Calculated results with some random noise added

[approximate HSE06] o-hafnia [Pca21, no. 29], oxygen divacancy (V_O–V_O): binding energy Eb (> 0 is attractive) for neutral defects = -0.01 eV